Estimates for ideal, clean interfaces

film of tetragonal PdHg(101) on orthorhombic Si<sub>2</sub>N<sub>2</sub>O(010); surrogate r2SCAN+rVV10 (remark: this method failed a lab check: work of separation); W<sub>sep</sub>: 1.3 J/m^2
film of orthorhombic NiSi(001) on CaCu5-type ThIr<sub>5</sub>(10-10); surrogate r2SCAN+rVV10; W<sub>sep</sub>: 4.5 J/m^2
film of fcc Ac(111) on trigonal Ti<sub>6</sub>O(0001); surrogate r2SCAN+rVV10; W<sub>sep</sub>: 2.7 J/m^2
film of tetragonal Nb<sub>3</sub>B<sub>2</sub>(110) on rhombohedral Al<sub>4</sub>C<sub>3</sub>(0001); surrogate r2SCAN+rVV10 (remark: this method failed a lab check: work of separation); W<sub>sep</sub>: 2.8 J/m^2
film of NaCl-type TbTe(100) on face-centered cubic Ag(100); surrogate r2SCAN+rVV10; W<sub>sep</sub>: 1.3 J/m^2
film of cubic LaAlO<sub>3</sub>(100) on orthorhombic MoO<sub>3</sub>(100); surrogate r2SCAN+rVV10; W<sub>sep</sub>: 1.1 J/m^2
film of orthorhombic Ru<sub>2</sub>Si(010) on orthorhombic CaTi<sub>2</sub>O<sub>4</sub>(001); surrogate r2SCAN+rVV10; W<sub>sep</sub>: 2.3 J/m^2
film of cubic Ir<sub>3</sub>Ge<sub>7</sub>(100) on L21 Co<sub>2</sub>MnAl(100); surrogate r2SCAN+rVV10; W<sub>sep</sub>: 3.1 J/m^2
film of antiperovskite Na<sub>3</sub>OCl(110) on rhombohedral LaAlO<sub>3</sub>(10-14); surrogate r2SCAN+rVV10; W<sub>sep</sub>: 0.9 J/m^2
film of tetragonal Sn(110) on α-Th(111); surrogate r2SCAN+rVV10; W<sub>sep</sub>: 2.3 J/m^2
film of rhombohedral Ni<sub>3</sub>Se<sub>2</sub>(10-11) on cubic SrTe(100); surrogate r2SCAN+rVV10 (remark: this method failed a lab check: work of separation); W<sub>sep</sub>: 0.5 J/m^2
film of fcc Cu(110) on D03 LaMg<sub>3</sub>(110); surrogate r2SCAN+rVV10; W<sub>sep</sub>: 2.5 J/m^2
film of SnSe(100) (Pnma) on rhombohedral GaF<sub>3</sub>(0001); surrogate r2SCAN+rVV10; W<sub>sep</sub>: 0.3 J/m^2
film of orthorhombic NiSi(001) on tetragonal TiH<sub>2</sub>(112); surrogate r2SCAN+rVV10; W<sub>sep</sub>: 2.4 J/m^2
film of tetragonal Hf<sub>5</sub>Te<sub>4</sub>(110) on orthorhombic IrGe(011); surrogate r2SCAN+rVV10; W<sub>sep</sub>: 1.9 J/m^2
I4/mmm MoSi2(001) on I4/mmm WSi2(110); surrogate r2SCAN+rVV10; W<sub>sep</sub>: 3.3 J/m^2
film of rock-salt ThP(100) on cubic CdSe(110); surrogate r2SCAN+rVV10 (remark: this method failed a lab check: work of separation); W<sub>sep</sub>: 1 J/m^2
Pm-3m CsAu(110) on R-3m Sr2NBr(10-14); surrogate r2SCAN+rVV10; W<sub>sep</sub>: 0.5 J/m^2
film of cubic LaZn(110) on hexagonal MoC(10-10); surrogate r2SCAN+rVV10; W<sub>sep</sub>: 3.4 J/m^2
film of bcc V(111) on hexagonal Ti(0001); surrogate r2SCAN+rVV10; W<sub>sep</sub>: 4.4 J/m^2
Au(001)/PtSi(011) interface; surrogate r2SCAN+rVV10 (remark: this method has passed no lab check, and failed one on pairs that react); W<sub>sep</sub>: 2.5 J/m^2
Fm-3m RbBr(100) on Pna21 BeSiN2(010); surrogate r2SCAN+rVV10; W<sub>sep</sub>: 0.6 J/m^2
film of tetragonal MoO<sub>2</sub>(101) on L12 CuAu<sub>3</sub>(111); surrogate r2SCAN+rVV10; W<sub>sep</sub>: 1.9 J/m^2
film of hexagonal TaB<sub>2</sub>(0001) on FeB-type ZrGe(010); surrogate r2SCAN+rVV10; W<sub>sep</sub>: 3.9 J/m^2